Surrogate-model predictions for materials that may not exist.

When As_i in Sr3Ga2As4 (space group C2/c) (in the growth that favours it most) is calculated with ML-r2SCAN+rVV10 with HSE06 band edges (remark: further charges may be stable), the formation energy with Fermi level in mid gap is 1.03 eV.